crystal; functional; remark; estimated Tauc gap [eV]
a-As13Sb28Se59; ML-r2SCAN with HSE06's shift; "a learned potential made the glass; this method failed a lab check"; 1.39
amorphous C56Bi21Te13Ta10 oxide; ML-r2SCAN with HSE06's shift; "a learned potential made the glass; this method failed a lab check"; 4.21
amorphous Ge35S23Te42; ML-r2SCAN with HSE06's shift; "a learned potential made the glass; this method failed a lab check"; 0.70
a-SiMgYBOxNy (Si:Mg:Y:B = 53:27:15:5, O:N = 78:22); ML-r2SCAN with HSE06's shift; "a learned potential made the glass; this method failed a lab check"; 5.28
amorphous Sb36Ge25Se39; ML-r2SCAN with HSE06's shift; "a learned potential made the glass; this method failed a lab check"; 0.55
a-La0.78Al0.22O1.5; ML-r2SCAN with HSE06's shift; "a learned potential made the glass; this method failed a lab check"; 5.15
amorphous Al66Ti14La11Zr9 oxide; ML-r2SCAN with HSE06's shift; "a learned potential made the glass; this method failed a lab check"; 4.53
a-Hf0.33La0.26Ti0.22B0.19O1.775; ML-r2SCAN with HSE06's shift; "a learned potential made the glass; this method failed a lab check"; 4.50
a-Nb0.85Ti0.15O2.425; ML-r2SCAN with HSE06's shift; "a learned potential made the glass; this method failed a lab check"; 4.12
a-SiAlYBOxNy (Si:Al:Y:B = 54:26:13:7, O:N = 55:45); ML-r2SCAN with HSE06's shift; "a learned potential made the glass; this method failed a lab check"; 4.83
a-Ge36S49Te15; ML-r2SCAN with HSE06's shift; "a learned potential made the glass; this method failed a lab check"; 1.27
amorphous Hf69Co17Al14 oxynitride with 38% N; ML-r2SCAN with HSE06's shift; "a learned potential made the glass; this method failed a lab check"; 3.35
a-Ti0.34Zr0.34Ta0.32O2.16; ML-r2SCAN with HSE06's shift; "a learned potential made the glass; this method failed a lab check"; 4.33
amorphous Hf44Y32Zr24 oxide; ML-r2SCAN with HSE06's shift; "a learned potential made the glass; this method failed a lab check"; 5.33
a-Si0.68B0.14Al0.12Ti0.06O1.87; ML-r2SCAN with HSE06's shift; "a learned potential made the glass; this method failed a lab check"; 4.91
a-Al0.7Sc0.3O1.5; ML-r2SCAN with HSE06's shift; "a learned potential made the glass; this method failed a lab check"; 5.86